A fitted model's guesses for possibly hypothetical materials (not calculations)

Q: What does ML-r²SCAN+U shifted to the HSE06 gap give for Mo3O18Rb4Sr2Te3 in No. 87?
A: The η_max of an ideal 0.5 μm thick solar cell (direct transitions only) is 1.0 %.

Task: estimate the ML-r²SCAN+rVV10 shifted to the HSE06 gap result for As2BaSr in No. 187.
Answer: η_max of an ideal 0.5 μm thick solar cell (direct transitions only) 10.3 %

Task: estimate the ML-r²SCAN+rVV10 shifted to the HSE06 gap result for O7Ta2Tl2Zn in No. 12.
Answer: η_max of an ideal 0.5 μm thick solar cell (direct transitions only) 0.1 %

Q: What does ML-r²SCAN shifted to the HSE06 gap give for O6SrV2 in No. 12?
A: The η_max of an ideal 0.5 μm thick solar cell (direct transitions only) is 0.0 %.

Q: What does ML-r²SCAN+U shifted to the HSE06 gap give for pyrochlore Mn2O7Tl2?
A: The η_max of an ideal 0.5 μm thick solar cell (direct transitions only) is 14.6 %.

Q: What does ML-r²SCAN+rVV10 shifted to the HSE06 gap give for Br8GeLi4Sr in No. 43?
A: The η_max of an ideal 0.5 μm thick solar cell (direct transitions only) is 0.0 %.

Task: estimate the ML-r²SCAN+rVV10 shifted to the HSE06 gap result for Cl2Cs2I2Pd in No. 25.
Answer: η_max of an ideal 0.5 μm thick solar cell (direct transitions only) 3.5 %

Q: What does ML-r²SCAN shifted to the HSE06 gap give for O20P7SrY in No. 15?
A: The η_max of an ideal 0.5 μm thick solar cell (direct transitions only) is 0.0 %.

Task: estimate the ML-r²SCAN+rVV10 shifted to the HSE06 gap result for Li2SbTl in No. 9.
Answer: η_max of an ideal 0.5 μm thick solar cell (direct transitions only) 11.8 %

Q: What does ML-r²SCAN+rVV10 shifted to the HSE06 gap give for C12H21PO3S in No. 4?
A: The η_max of an ideal 0.5 μm thick solar cell (direct transitions only) is 0.0 %.

Task: estimate the ML-r²SCAN+rVV10 shifted to the HSE06 gap result for Al2MgTe4 in No. 227.
Answer: η_max of an ideal 0.5 μm thick solar cell (direct transitions only) 16.0 %

Q: What does ML-r²SCAN+rVV10 shifted to the HSE06 gap give for Ca5GeSb2 in No. 62?
A: The η_max of an ideal 0.5 μm thick solar cell (direct transitions only) is 21.1 %.